ML-r²SCAN predicts that a neutral Tc vacancy in Tc4Mo3N15 (I4/mmm) (Tc-rich) has a formation energy of 3.0 eV.
ML-r²SCAN gives Sr5Pd3 (I4/mcm) a bulk modulus B of 32 GPa.
ML-r²SCAN gives HgZnTe2 (I-42d) an electronic part of the relative permittivity at the r²SCAN level of 10.
ML-r2SCAN with HSE06 band edges predicts that a LaSe/4H-SiC(000-1) Schottky contact (remark: this method failed a lab check) has a ΦBn of 2.8 eV.